Surrogate-model predictions

With ML-r2SCAN+rVV10, we obtain for the nickel monoaluminide (110) (Pm-3m)/titanium carbide (100) (Fm-3m) interface an ideal work of separation (W$_{sep}$) of 2.3 J/m².

Calculations on the HfSiS(001) (P4/nmm)/neodymium monotelluride (100) (Fm-3m) interface with ML-r2SCAN+rVV10 yield an ideal work of separation (W$_{sep}$) of 0.7 J/m².

With ML-r2SCAN+rVV10, we obtain for the antimony(01-15) (R-3m)/iridium(110) (Fm-3m) interface an ideal work of separation (W$_{sep}$) of 3 J/m².

Calculations on the chromium dioxide (100) (P4$_2$/mnm)/titanium monoselenide (10-10) (P6$_3$/mmc) interface with ML-r2SCAN+rVV10 yield an ideal work of separation (W$_{sep}$) of 2.2 J/m².

Calculations on Pmmn Cu3Sn(100) on P63mc InN(10-10) with ML-r2SCAN+rVV10 (remark: this method failed a lab check: work of separation) yield an ideal work of separation (W$_{sep}$) of 1.7 J/m².

Calculations on the RbErS$_2$(0001) (R-3m)/rubidium oxide (111) (Fm-3m) interface with ML-r2SCAN+rVV10 yield an ideal work of separation (W$_{sep}$) of 0.6 J/m².

Calculations on the Ru$_7$B$_3$(10-10) (P6$_3$mc)/NbIr(101) (P4/mmm) interface with ML-r2SCAN+rVV10 yield an ideal work of separation (W$_{sep}$) of 4.9 J/m².

Calculations on the magnesium stannide (110) (Fm-3m)/thallium bismuth telluride (10-14) (R-3m) interface with ML-r2SCAN+rVV10 yield an ideal work of separation (W$_{sep}$) of 0.9 J/m².

Calculations on the NbRu(110) (P4/mmm)/zinc fluoride (100) (P4$_2$/mnm) interface with ML-r2SCAN+rVV10 (remark: this method failed a lab check: work of separation) yield an ideal work of separation (W$_{sep}$) of 1.9 J/m².

Calculations on the CuAu$_3$(100) (Pm-3m)/Bi$_2$Al$_4$O$_9$(001) (Pbam) interface with ML-r2SCAN+rVV10 (remark: this method failed a lab check: work of separation) yield an ideal work of separation (W$_{sep}$) of 0.8 J/m².

Calculations on the ZrRu(111) (Pm-3m)/Y$_2$BiO$_2$(101) (I4/mmm) interface with ML-r2SCAN+rVV10 yield an ideal work of separation (W$_{sep}$) of 2.3 J/m².

Calculations on I41/amd Sn(110) on Pm-3m LaZn(110) with ML-r2SCAN+rVV10 yield an ideal work of separation (W$_{sep}$) of 2.1 J/m².

With ML-r2SCAN+rVV10, we obtain for the magnesium(10-10) (P6$_3$/mmc)/platinum monogermanide (101) (Pnma) interface an ideal work of separation (W$_{sep}$) of 2.5 J/m².

With ML-r2SCAN+rVV10, we obtain for Pnma Nb2C(201) on P63/mmc Tb(0001) an ideal work of separation (W$_{sep}$) of 3.7 J/m².

With ML-r2SCAN+rVV10, we obtain for Fm-3m PmPo(100) on R-3c LaAlO3(10-14) (remark: this method failed a lab check: work of separation) an ideal work of separation (W$_{sep}$) of 1.3 J/m².

With ML-r2SCAN+rVV10, we obtain for the trimolybdenum silicide (100) (Pm-3n)/ruthenium monosilicide (100) (P2$_1$3) interface (remark: this method failed a lab check: work of separation) an ideal work of separation (W$_{sep}$) of 4.9 J/m².

With ML-r2SCAN+rVV10, we obtain for the hafnium carbide (100) (Fm-3m)/SrZnF$_4$(001) (I4$_1$/a) interface (remark: this method failed a lab check: work of separation) an ideal work of separation (W$_{sep}$) of 1.4 J/m².

Calculations on the scandium(III) sulfide (001) (Fddd)/argon(110) (Fm-3m) interface with ML-r2SCAN+rVV10 yield an ideal work of separation (W$_{sep}$) of 0.2 J/m².

Calculations on the Ir$_3$Si$_4$(100) (Pnma)/NbIr(100) (P4/mmm) interface with ML-r2SCAN+rVV10 yield an ideal work of separation (W$_{sep}$) of 5.1 J/m².

Calculations on the barium nickelate (11-20) (P6$_3$/mmc)/aluminum fluoride (01-12) (R-3c) interface with ML-r2SCAN+rVV10 yield an ideal work of separation (W$_{sep}$) of 2.1 J/m².

Calculations on Cmcm SrSn(010) on Pm-3m CoAl(110) with ML-r2SCAN+rVV10 yield an ideal work of separation (W$_{sep}$) of 1.4 J/m².

With ML-r2SCAN+rVV10, we obtain for the tantalum nitride (11-20) (P-62m)/PrMg(110) (Pm-3m) interface an ideal work of separation (W$_{sep}$) of 2.8 J/m².

Calculations on the ruthenium(0001) (P6$_3$/mmc)/beryllium selenide (110) (F-43m) interface with ML-r2SCAN+rVV10 (remark: this method failed a lab check: work of separation) yield an ideal work of separation (W$_{sep}$) of 1.6 J/m².

With ML-r2SCAN+rVV10, we obtain for the alumina(0001) (R-3c)/yttrium fluorosulfide (0001) (P6$_3$/mmc) interface an ideal work of separation (W$_{sep}$) of 1.7 J/m².

With ML-r2SCAN+rVV10, we obtain for the dinickel germanide (100) (Pnma)/PrHg(110) (Pm-3m) interface an ideal work of separation (W$_{sep}$) of 2.6 J/m².

With ML-r2SCAN+rVV10, we obtain for Pm-3m SrTiO3(100) on Amm2 KNbO3(100) an ideal work of separation (W$_{sep}$) of 1.1 J/m².

With ML-r2SCAN+rVV10, we obtain for the gadolinium scandate (110) (Pnma)/4H silicon carbide (11-20) interface an ideal work of separation (W$_{sep}$) of 2.9 J/m².

Calculations on the CaAg(010) (Cmcm)/CaCd$_2$Sb$_2$(01-11) (P-3m1) interface with ML-r2SCAN+rVV10 (remark: this method failed a lab check: work of separation) yield an ideal work of separation (W$_{sep}$) of 1.3 J/m².

With ML-r2SCAN+rVV10, we obtain for the Ti$_4$O$_5$(100) (I4/m)/TaRu(101) (P4/mmm) interface an ideal work of separation (W$_{sep}$) of 3.2 J/m².

Calculations on the copper aluminum oxide (01-12) (R-3m)/lanthanum oxychloride (001) (P4/nmm) interface with ML-r2SCAN+rVV10 yield an ideal work of separation (W$_{sep}$) of 0.4 J/m².

With ML-r2SCAN+rVV10, we obtain for the HoHg(110) (Pm-3m)/lanthanum copper oxyselenide (100) (P4/nmm) interface (remark: this method failed a lab check: work of separation) an ideal work of separation (W$_{sep}$) of 1.7 J/m².

Calculations on the titanium diantimonide (101) (I4/mcm)/titanium monoselenide (10-10) (P6$_3$/mmc) interface with ML-r2SCAN+rVV10 yield an ideal work of separation (W$_{sep}$) of 1.1 J/m².